A machine-learned model estimated all of the following values to approximate the stated functional; they are not calculations or measurements. Some random noise has been added.

For the Sb/Si(111) interface with Be on a host lattice site (remark: an idealized interface), the surrogate r2SCAN best-site segregation energy is about -0.8 eV.
Here the segregation energy (best interface site versus semiconductor bulk, negative values favour pile-up) for a single Cu interstitial at the interface between Bi and SiGe(001) (remark: an idealized interface) is given by surrogate r2SCAN as -0.48 eV.
With the surrogate r2SCAN functional, the interface segregation energy (lowest-energy interface site minus semiconductor bulk site) for one Ga atom in place of a host Si atom at the Sr (fcc)/Si(001) interface (remark: an idealized interface) works out to about -1.37 eV.
System: C substituting for Si at the interface of Si(001) with an overlayer of Rh (remark: an idealized interface); functional: surrogate r2SCAN; segregation energy (negative when the best interface site is more stable than a site inside the semiconductor): about -0.48 eV.
System: interstitial Zn at the Si(001) face beneath a layer of HfRu (relaxed from COD 1538250) (remark: an idealized interface); functional: surrogate r2SCAN; energy of segregation (dopant at the optimal interface site minus dopant in the semiconductor): -1.8 eV.
As for the Ga-on-Si substitution at the interface of Si(111) with an overlayer of MoAl5 (remark: an idealized interface), the dopant segregation energy with surrogate r2SCAN comes out at -1.20 eV.
Question: For one Mg atom in place of a host Si atom at the buried interface of MoNi3-covered Si(110) (remark: an idealized interface), what is the interfacial dopant segregation energy in surrogate r2SCAN? Answer: -3.3 eV.
Within surrogate r2SCAN, the interface segregation energy (referenced to the dopant inside the semiconductor, negative if the best interface site attracts it) for the Ga-on-Si substitution at the interface between IrO2 (rutile type) and Si(110) (remark: an idealized interface) comes to -0.61 eV.
Turning to Mn at an interstitial site sitting between the LaSe (relaxed from COD 1539378) film and the SiGe(001) surface (remark: an idealized interface), the surrogate r2SCAN interfacial segregation energy amounts to about -0.9 eV.
In surrogate r2SCAN, the segregation energy (energy change on moving the dopant from inside the semiconductor to its most stable interface site) associated with interstitial H at the Ru2Si/Ge(110) interface (remark: an idealized interface) is -1.4 eV.
This section concerns the N interstitial at the plane of contact between Ni3Sn4 (relaxed from COD 2106093) and Si(111) (remark: an idealized interface), whose segregation energy (negative when the best interface site is more stable than a site inside the semiconductor) in surrogate r2SCAN is -1.47 eV.
For a single Al interstitial at the RuZn3/Si(001) interface (remark: an idealized interface), the interface segregation energy (referenced to the dopant inside the semiconductor, negative if the best interface site attracts it) at the surrogate r2SCAN level of theory is -2.5 eV.
The segregation energy per dopant atom obtained with surrogate r2SCAN for an interstitial Mn atom at the Si(001) face beneath a layer of Hf3Si2 (remark: an idealized interface) is about -2.3 eV.
Applied to the S_i defect at the buried interface of ScRu-covered Si(001) (remark: an idealized interface), surrogate r2SCAN gives the best-site segregation energy (interface minus semiconductor interior) as -2.81 eV.
For Ge on a host lattice site at the Si(110) face beneath a layer of Ni2Ge (remark: an idealized interface), the surrogate r2SCAN segregation energy (energy change on moving the dopant from inside the semiconductor to its most stable interface site) is -0.2 eV.
System: the TiN/SiGe(001) heterointerface hosting one Mo atom in an interstitial position (remark: an idealized interface); functional: surrogate r2SCAN; dopant segregation energy: -1.5 eV.
The short answer is that the surrogate r2SCAN interface segregation energy (lowest-energy interface site minus semiconductor bulk site) for interstitial N at the interface that Si(110) forms with Cr3Si (remark: an idealized interface) is -1.7 eV.
The surrogate r2SCAN value of the interface segregation energy for In on a host lattice site at the junction of Lu3Si5 and Ge(110) (remark: an idealized interface) is -1.1 eV.
